None of the values below was calculated or measured; each is a machine-learned estimate of what the named method would yield. Some random noise has been added.

[ML-hybrid DFT (HSE06)] The Eb (positive means attraction) for neutral pair from neutral constituents for the complex formed by F at the O position and an O interstitial in monoclinic HfO₄Zr (Pc, an ordered alloy) is 4.01 eV.
With the ML-hybrid DFT (HSE06) functional, the E$_b$ (neutral defects, positive if bound) for the H-C pair (H$_{\mathrm{Ge}}$–C$_{\mathrm{i}}$) in zinc-blende SiGe (F$\bar{4}$3m, ordered alloy phase) works out to 3.40 eV.
For the capture energy (drop in energy on adding one neutral interstitial to the neutral cluster) of a vacant site bordered by one C in substitutional positions in diamond cubic Si (Fd-3m) with one boron atom in an interstitial position attached, ML-hybrid DFT (HSE06) yields about 6.1 eV.
Checked the ML-hybrid DFT (HSE06) pair binding energy for neutral defects (positive = bound) for the (Sb_Si + Re_Si) complex in Si and got about 1.2 eV.
